Surrogate-model predictions

Within ML-estimated HSE06, C incorporated on the O sublattice next to Sn incorporated on the Ge sublattice (C(O)–Sn(Ge)) in α-quartz germanium(IV) oxide (P3_121) is found to have a binding energy of the complex (positive means attraction) for EF at the CBM of 0.52 eV.
P hopping between interstitial positions in bixbyite diindium trioxide (q = +3) was studied in ML-estimated r2SCAN, where its migration barrier equals 1.65 eV.
Na incorporated on the Ga sublattice next to an O vacancy (Na(Ga)–V(O)) in beta-gallium sesquioxide was studied in ML-predicted HSE06, where its binding energy of the complex (positive means attraction) for Na(Ga)^- + V(O)^2+ -> (Na(Ga)–V(O))^+ equals 1.87 eV.
Within ML-estimated HSE06, C incorporated on the Y sublattice next to Fe in an interstitial position (C(Y)–Fe(i)) in cubic yttrium sesquioxide (Ia-3) is found to have a binding energy of the complex (positive means attraction) for C(Y)^4- + Fe(i)^0 -> (C(Y)–Fe(i))^4- of 2.44 eV.
Within ML-estimated HSE06, Re incorporated on the Al sublattice next to an O vacancy (Re(Al)–V(O)) in θ-aluminum(III) oxide (C2/m) (remark: shallow levels aren't counted) is found to have an ε(2+/+) − Ev of 2.44 eV.
Al on Si's site next to N on C's site in 4H-SiC (P63mc) was studied in surrogate HSE06, where its binding energy of the complex (positive means attraction) for EF at the VBM equals 0.8 eV.
Within ML-predicted HSE06, Sc on Hf's site next to interstitial Co in monoclinic HfO2 (P21/c) is found to have a binding energy of the complex (positive means attraction) for neutral defects of 4.03 eV.
Re incorporated on the Ga sublattice next to Si incorporated on the Ga sublattice (Re(Ga)–Si(Ga)) in zinc-blende gallium monoarsenide (F-43m) was studied in estimated HSE06, where its binding energy of the complex (positive means attraction) for Re(Ga)^- + Si(Ga)^+ -> (Re(Ga)–Si(Ga))^0 equals 0.32 eV.
N incorporated on the O sublattice next to Sc incorporated on the Zn sublattice (N(O)–Sc(Zn)) in wurtzite zinc monoxide was studied in estimated HSE06, where its binding energy of the complex (positive means attraction) for N(O)^- + Sc(Zn)^+ -> (N(O)–Sc(Zn))^0 equals 0.75 eV.
Within ML-estimated HSE06, Sc incorporated on the Al sublattice next to C in an interstitial position (Sc(Al)–C(i)) in wurtzite aluminium nitride is found to have a binding energy of the complex (positive means attraction) for Sc(Al)^0 + C(i)^2+ -> (Sc(Al)–C(i))^2+ of 0.38 eV.
Sn on a lattice site next to Co in an interstitial position (Sn(Ge)–Co(i)) in germanium-I was studied in estimated HSE06, where its binding energy of the complex (positive means attraction) for neutral defects equals -0.02 eV.
Mg on a lattice site next to Cu in an interstitial position (Mg(C)–Cu(i)) in C (carbon) (Fd-3m) was studied in ML-predicted HSE06 (remark: shallow levels aren't counted), where its ε(+/0) − Ev equals 1.49 eV.
Within ML-predicted HSE06, Hf incorporated on the B sublattice next to S incorporated on the N sublattice (Hf(B)–S(N)) in hexagonal boron nitride (remark: shallow levels aren't counted) is found to have an ε(0/-) − Ev of 5.45 eV.
Within ML-estimated r2SCAN, Fe migration by the interstitial mechanism in TiO2 (P42/mnm) (rutile, charge +2) is found to have a migration barrier of 1.45 eV.
Within estimated HSE06, S incorporated on the N sublattice next to a N vacancy (S(N)–V(N)) in wurtzite gallium mononitride (P6_3mc) (remark: shallow levels aren't counted) is found to have an ε(+/0) − Ev of 2.57 eV.
Within surrogate r2SCAN, Ge hopping between interstitial positions in rhombohedral lanthanum aluminium oxide (q = +4) is found to have a migration barrier of 2.16 eV.